Estimates, from a fitted model

ML-estimated Debye temperature [kelvins]:
Co1.46Fe0.54CrGa | 392
RuNbP | 452
ScAsRh | 294
Cu2MnSr2As2O2 | 252
Rb3Ag9As4S16 | 188
PdBi0.7Pb1.3 | 152
CaCeSi3 | 357
Ga3LiSr2 | 260
Tm4CoGa9.82Ge2.18 | 302
Zn2DyGe | 327
Ge2Cu3Sb | 291
Pd0.22Co0.78 | 402
OC6 | 675
Zn2Rb3SbO6 | 301
SrTe3 | 179
PdBi2Br | 132